## Hf2CdNiS5 (P-1)
ML-DFT (r2SCAN) results
bulk modulus: 58 GPa

## hexagonal Gd2La6O11 (P6_3mc)
ML-DFT (r2SCAN) results
bulk modulus: 109 GPa